Machine-learning estimates, not calculations

Within estimated r2SCAN+rVV10, Fm-3m MnS(100) on I4/mmm SrO2(001) is found to have a separation work of 1.03 J m⁻².

R-3m Sb(01-15) on Cmc21 MoP2(021) was studied in estimated r2SCAN+rVV10, where its separation work equals 1.47 J m⁻².